Machine-learning estimates for real and hypothetical materials.

RhPtLa₂Se₂ [P4mm, tetragonal] / ML-r2SCAN / estimated bandgap 0.00 eV
W2ReTc [Fm-3m] / ML-r2SCAN / estimated bandgap 0.00 eV
Ac2Y2GaSbS9 [P-1] / ML-HSE06 / formation energy from the elements -1.75 eV per atom
CuZn(110)/RhSi(001) (FeSi type) / ML-r2SCAN+rVV10 (remark: this method failed a lab check) / interfacial cleavage energy 2.61 J m-2
TaTiGeHfOx glass (Ta:Ti:Ge:Hf = 56:20:18:6) / ML-r2SCAN with HSE06's shift (remark: a learned potential made the glass; this method failed a lab check) / estimated E_Tauc 4.49 eV
CrPdSi [P4/nmm], neutral Cr vacancy, Cr-rich / ML-r2SCAN / E_form 1.27 eV
SnGa₂Ca₈ [C2/m, monoclinic] / ML-r2SCAN / estimated bandgap 0.00 eV
amorphous Ge15Ag26In43Se16 / ML-r2SCAN+rVV10 (remark: a learned potential made the glass) / Young's modulus of elasticity 45.7 GPa